At room temperature the ML-estimated elastic stiffness constant C11 of GdSeF is approximately 92 GPa. The tabulated ML-estimated elastic constant C11 of LiGdIn4Co is 130 gigapascals.